# Learned estimates of DFT results (not simulated directly)

Compound & Functional & Electron barrier [eV] \\
\hline
Al(001)/Y$_2$SiO$_5$($\bar{1}$11) (X2 oxyorthosilicate type) interface & ML-r2SCAN+rVV10 with HSE06 band edges & 2.24 \\
Ni(001)/BeAl$_2$O$_4$(100) (olivine type) interface & ML-r2SCAN+rVV10 with HSE06 band edges & 5.01 \\
Sn(100)/Si$_2$N$_2$O(110) (sinoite type) interface & ML-r2SCAN+rVV10 with HSE06 band edges & 4.21 \\
Pb(111)/SiO$_2$(101) (α-cristobalite structure) interface & ML-r2SCAN+rVV10 with HSE06 band edges & 3.36 \\
Pb(001) on Y2SiO5(001) (X2 oxyorthosilicate structure) & ML-r2SCAN+rVV10 with HSE06 band edges & 3.25 \\
Al(111)/SiO$_2$(111) (α-cristobalite structure) interface & ML-r2SCAN+rVV10 with HSE06 band edges & 4.07 \\
Be(0001)/Y$_2$SiO$_5$(001) (X2 oxyorthosilicate type) interface & ML-r2SCAN+rVV10 with HSE06 band edges & 3.28 \\
Ce(001) on SrHfO3(001) (orthorhombic perovskite structure) & ML-r2SCAN+rVV10 with HSE06 band edges & 0.97 \\
Sr(111)/LaAlO$_3$(11$\bar{2}$0) (rhombohedral perovskite type) interface & ML-r2SCAN+rVV10 with HSE06 band edges & 0.71 \\
Ga(010)/CaCO$_3$(10$\bar{1}$4) (calcite type) interface & ML-r2SCAN+rVV10 with HSE06 band edges & 3.57 \\
W(110)/BaO-terminated BaZrO$_3$(001) (cubic perovskite type) interface & ML-r2SCAN+rVV10 with HSE06 band edges & 0.88 \\
Pt$_3$Sn(111)/Al$_2$O$_3$(11$\bar{2}$0) (corundum structure) interface & ML-r2SCAN+rVV10 with HSE06 band edges & 3.69 \\
Ta(110) on AlN(11−20) (wurtzite structure) & ML-r2SCAN+rVV10 with HSE06 band edges & 2.52 \\
Cu$_3$Au(111)/MgGa$_2$O$_4$(001) (spinel type) interface & ML-r2SCAN+rVV10 with HSE06 band edges & 1.78 \\
Pb(001)/YOF(0001) (rhombohedral oxyfluoride type) interface & ML-r2SCAN+rVV10 with HSE06 band edges & 2.85 \\
TiAl(101)/AlPO$_4$(10$\bar{1}$2) (berlinite type) interface & ML-r2SCAN+rVV10 with HSE06 band edges & 2.55 \\
TiAl(101) on Si2N2O(010) (sinoite structure) & ML-r2SCAN+rVV10 with HSE06 band edges & 3.63 \\
Pb(001)/SnO$_2$(110) (rutile type) interface & ML-r2SCAN+rVV10 with HSE06 band edges & -0.48 \\
TiN(001)/CaCO$_3$(10$\bar{1}$4) (calcite type) interface & ML-r2SCAN+rVV10 with HSE06 band edges & 2.23 \\
Pd(001)/LiCl(001) (rock salt type) interface & ML-r2SCAN+rVV10 with HSE06 band edges & 4.10 \\
Ti(0001)/Li$_3$PO$_4$(110) (lithiophosphate type) interface & ML-r2SCAN+rVV10 with HSE06 band edges & 3.23 \\
Ir(111)/Ga$_2$O$_3$(11$\bar{2}$0) (corundum structure) interface & ML-r2SCAN+rVV10 with HSE06 band edges & 1.27 \\
Sn(100)/MgF$_2$(101) (rutile type) interface & ML-r2SCAN+rVV10 with HSE06 band edges & 3.08 \\
V(110) on YF3(111) (β-YF3 structure) & ML-r2SCAN+rVV10 with HSE06 band edges & 3.40 \\